# Output of a DFT surrogate for known or invented materials (not first-principles results)

1. (010) orthorhombic CaZnIr$_2$O$_8$ surface (Immm): ML-r2SCAN workfunction 6.20 eV
2. HfZnMo (Imma), (013) surface: ML-r2SCAN workfunction 4.01 eV
3. (118) tetragonal GaGe$_2$ surface (I4$_1$/amd): ML-r2SCAN workfunction 4.61 eV
4. (001) monoclinic Sc$_2$FeSn$_2$ surface (C2/m): ML-r2SCAN workfunction 4.10 eV
5. (10$\bar{1}$1) hexagonal Pt surface (P6/mmm): ML-r2SCAN workfunction 5.60 eV
6. (10$\bar{2}$) monoclinic Al$_3$NTe$_3$ surface (P2$_1$/m): ML-r2SCAN workfunction 4.98 eV
7. (001) orthorhombic Hf$_2$GeN$_4$ surface (Pmma): ML-r2SCAN workfunction 5.39 eV
8. (221) cubic CaPd surface (Pm$\bar{3}$m): ML-r2SCAN workfunction 2.88 eV